Machine-learning estimates, not calculations

Formula	System	Method	Remark	(+3/+2) thermodynamic transition level above the valence band edge [eV]
ferroelectric orthorhombic HfO2	(W_Hf–W_Hf) defect complex	surrogate HSE06 hybrid DFT	shallow levels aren't counted	2.81